C14H16HgN2O6S [C2/c, No. 15] by ML-r²SCAN+rVV10 => vm 1.84 km/s